# Machine-learning estimates for known or invented materials

Crystal	Theory	Remark	Work of separation [J/m2]
TiO2 (101) (I41/amd)/MoSe2 (0001) interface	ML-r2SCAN+rVV10	this method failed a lab check	0.31